strontium cadmium fluoride (Sr₂CdF₆) [#71] by ML-DFT (r2SCAN) → ion-clamped dielectric constant 2.3
amorphous Hf₂₆.₀₉Si₆.₆₉La₀.₆₇O₆₆.₅₆ by ML-DFT (r2SCAN) (remark: a learned potential made the glass) → static dielectric constant ε_0 15
ClKO₆Pb [#149] by ML-hybrid DFT (HSE06) → static k value 8
amorphous Au37Sr12La51 by ML-DFT (r2SCAN) (remark: a learned potential made the glass) → static dielectric constant ε_0 19
amorphous Sm₀.₈Si₀.₂O₁.₃₇N₀.₁₅ on a Si substrate by ML-r²SCAN with hybrid band edges (remark: a learned potential made the glass; this method failed a lab check; 4f levels left out) → E_c(Sm₀.₈Si₀.₂O₁.₃₇N₀.₁₅) - E_c(Si) 1.8 eV
Cl₂CuFLi [#72] by ML-r²SCAN+U → formation energy from the elements -1.6 eV per atom
Dy₂GeSe [#15] by ML-DFT (r2SCAN) → plasma energy ħω_p (r2SCAN) 2.0 eV
Fm-3m TiN(100) on Pm-3m ZrRu(110) by ML-r²SCAN+rVV10 (remark: this method failed a lab check) → work per unit area to separate the interface into two free surfaces 2.6 J/m^2